Predictions of a model fitted to DFT for materials that may not exist.

## Ni(001)/KMgF₃(110)
ML-r2SCAN+rVV10 with HSE06 band edges results
n-type Schottky barrier: 3.37 eV

## RuAl(110)/ZrSi₂(111)
ML-r2SCAN+rVV10 results
remark: this method failed a lab check
interfacial cleavage energy: 3.54 J m⁻²

## cubic Mn₃HgSe₄ (P-43m), Br-for-Se substitution, in the growth that favours it most
ML-r2SCAN+rVV10 with HSE06 band edges results
remark: further charges may be stable
E_form (EF at midgap): 0.37 eV

## WC-type ZrTe(10-11) on an orthorhombic Ba₃P₄(100) substrate
ML-r2SCAN+rVV10 results
remark: this method failed a lab check
work of separation (WoS): 1.66 J m⁻²

## orthorhombic LaMg₆Fe₁₂Co₃Ag (Pmm2)
ML-DFT (r2SCAN) results
formation energy: 0.09 eV/atom

## trigonal RbNa₂TaSe₂S₂ (P31m)
ML-r2SCAN+rVV10 results
hole effective mass: 1.74 m₀

## Bi2SeS2 (Immm), neutral Bi vacancy, Bi-rich
ML-r2SCAN+rVV10 results
ΔEf: 2.56 eV

## orthorhombic Yb₂BaO₄ (Imma), La-for-Ba substitution
ML-r2SCAN with HSE06 band edges results
remark: further charges may be stable
transition level ε(+1/0) measured from the VBM: 3.46 eV

## amorphous (SiO₂)₀.₃₆₁(TiO₂)₀.₃₄₈(Al₂O₃)₀.₁₅₅(B₂O₃)₀.₁₃₅
ML-r2SCAN+rVV10 results
remark: a learned potential made the glass
formation energy per atom: -2.99 eV/atom

## monoclinic Sr₂YAlO₅ (P2₁/m), (101)-oriented surface
ML-DFT (r2SCAN) results
VBM depth below vacuum: 4.50 eV

## amorphous Zr₁₀P₂₈N₆₂
ML-DFT (r2SCAN) results
remark: a learned potential made the glass
density (d): 3.93 g/cm³

## amorphous (TiO₂)₀.₆₈(GeO₂)₀.₂(SiO₂)₀.₁₂
ML-DFT (r2SCAN) results
remark: a learned potential made the glass
static relative permittivity: 17.0